Q: What does ML-r2SCAN meta-GGA give for VPd3 on Si(111)?
A: The interface energy E_int is -0.98 J/m².